Estimates, from a fitted model

# ML-estimated band gap energy [eV]; ML-estimated melting point T_m [kelvins]
MnGa(AsO4)2 3.4, 1120
C5.96N0.04H6 3.6, 371
Zn2PbO4 2.1, 1455
Bi2CrO6 (space group C2/c, no. 15) 1.7, 1106
BaPrVS3 1.0, 1711
AlSe 2.3, 1375
CdH8C2O2I2N4 3.9, 579
Cs2Pt(ClO3)6 3.3, 479
AsPCu 1.2, 928
AgBa0.3Cd1.7AlS4 2.6, 1365
Na2MgBi2S5 (space group Pnma) 1.3, 1103
K0.9Na0.1F 10.3, 1035
Yb0.6Lu1.4CdS4 2.4, 1754
NdH2O2Br 5.3, 982
CuGa0.18Si0.82Te2 (space group I-42d, no. 122) 1.1, 1004
Rb5Nb2S4Cl9 2.2, 769
K4Mn3ReO16 2.1, 710
Ga1.7In0.3S3 3.1, 1321
AgInI3.98Cl0.02O12 3.2, 757
In0.22Ga0.78P 2.2, 1468
PbSe0.7O0.3 0.49, 1211
Tl0.9In0.98Sn0.02Se2 1.4, 1031
OSrSe3 (space group P21/c) 2.2, 876
MgCuSeF (space group P4/nmm) 2.8, 1362